Surrogate-model predictions

Within estimated hybrid DFT (HSE06), Al at a substitutional site adjacent to Lu at a substitutional site (AlC–LuC) in cubic diamond (C) (remark: shallow levels aren't counted) is found to have a charge-state transition level (2+/+) referenced to the VBM of 0.21 eV.
Within ML-estimated hybrid DFT (HSE06), a La substitutional on Zr adjacent to Li in an interstitial position (La_Zr–Li_i) in monoclinic ZrO2 (remark: shallow levels aren't counted) is found to have a charge-state transition level (-/2-) referenced to the VBM of 5.21 eV.
Within ML-estimated hybrid DFT (HSE06), a Hf substitutional on Si adjacent to a Zr substitutional on Si (HfSi–ZrSi) in β-Si3N4 (No. 176) (remark: shallow levels aren't counted) is found to have an acceptor ionization energy (0/-) of 4.07 eV.
Within ML-hybrid DFT (HSE06), Zn on Al's site next to interstitial Ni in wurtzite AlN (P63mc) (remark: shallow levels aren't counted) is found to have an acceptor ionization energy (0/-) of 3.27 eV.
A P substitutional on O adjacent to vanadium in an interstitial position in θ-Al2O3 (No. 12) was studied in ML-hybrid DFT (HSE06) (remark: shallow levels aren't counted), where its charge-state transition level (3+/2+) referenced to the VBM equals 1.24 eV.
A N substitutional on O adjacent to a Ni substitutional on Hf (NO–NiHf) in polar orthorhombic HfO2 (No. 29) was studied in ML-estimated hybrid DFT (HSE06) (remark: shallow levels aren't counted), where its charge-state transition level (4-/5-) referenced to the VBM equals 6.07 eV.
Within ML-predicted hybrid DFT (HSE06), a Lu substitutional on Si adjacent to K in an interstitial position (Lu_Si–K_i) in quartz (SiO2) (No. 154) (remark: shallow levels aren't counted) is found to have a charge-state transition level (0/2-) referenced to the VBM of 7.32 eV.
Within ML-hybrid DFT (HSE06), a Be substitutional on Si adjacent to a Sn substitutional on Si (BeSi–SnSi) in 4H-SiC (No. 186) (remark: shallow levels aren't counted) is found to have an acceptor ionization energy (0/-) of 0.44 eV.